formula; space group; case; theory; remark; result
AlTi₄Se₄S₄; No. 10; -; ML-r2SCAN; -; formation energy per atom -1.39 eV/atom
Ge₄Se₉; No. 29; F-on-Se substitution (F_Se); ML-DD-RSH-CAM; further charges may be stable; (+/0) charge transition level above the VBM 1.45 eV
Nd₃Ni₇B₂; No. 194; -; ML-r2SCAN; -; formation energy per atom -0.40 eV/atom
amorphous Si₀.₄₆Zr₀.₃₄B₀.₂O₀.₆₈₈N₀.₈₀₈; -; -; ML-r²SCAN+rVV10; a learned potential made the glass; Young's modulus 132 GPa
Li₃I₂Cl; No. 156; -; ML-r²SCAN+rVV10; -; effective mass of electrons 0.42 m0
ZnCdSe (Zn fraction 0.3125)/InAsP (P fraction 0.75) heterojunction, pseudomorphic on Si₀.₅Ge₀.₅(001); -; -; ML-HSE06 with spin–orbit coupling; this method failed a lab check; conduction band discontinuity ΔE_c (positive if higher in the second layer) 0.15 eV
amorphous Al91Zr9 oxynitride with 55% N; -; -; ML-r2SCAN; a learned potential made the glass; static k value 11.1
C4H6N2O4S; P-1; -; ML-r²SCAN and r²SCAN+rVV10; -; ion-clamped dielectric constant 2.76
film of a-Si₀.₈Hf₀.₂O₁.₂₂N₀.₅₂ on Ge; -; -; ML-r²SCAN with hybrid band edges; "a learned potential made the glass; this method failed a lab check"; conduction band discontinuity ΔE_c (positive if higher in the insulator) 3.32 eV
ZnGa₂GeAs₄; No. 121; -; ML-r²SCAN+rVV10; -; effective mass of electrons 0.074 m0
CaLa₈Mg₂Al₅Fe; No. 12; -; ML-r2SCAN; -; formation energy per atom -0.23 eV/atom
Rb₂ZnTiS₄; No. 7; -; ML-r2SCAN; -; lattice contribution to the thermal conductivity at 300 K (directional average, single isotope per element, r2SCAN + BTE) 0.49 W/mK
Al₆TeO₁₂(001) surface; No. 2; -; ML-r2SCAN; -; ionisation energy 7.01 eV
IrPd2Al4; Cmmm; -; ML-r2SCAN; -; estimated bandgap 0.00 eV
MnFeHfN₃; No. 31; S interstitial defect (Sᵢ); an ML model of the study of a defect (r²SCAN, against HSE06's band edges); further charges may be stable; E_form (mid-gap Fermi level, growth conditions favoring the defect) 4.11 eV
Y₂Pt₃; No. 64; -; ML-r2SCAN; -; unscreened plasma frequency 3.15 eV